triclinic Mg1 Mn1 O12 V5 in #1 was studied in ML-r2SCAN+U, where its estimated min. direct gap equals 0.6 eV. Within ML-r2SCAN+rVV10, cubic SrH4C8O4 in #196 is found to have an estimated min. direct gap of 3.9 eV. Within ML-HSE06, monoclinic Ge2 O6 Sr1 Zn1 in #15 is found to have an estimated min. direct gap of 4.5 eV. triclinic Cu2 Se5 Si4 Te4 in #1 was studied in ML-r2SCAN, where its estimated min. direct gap equals 1.3 eV.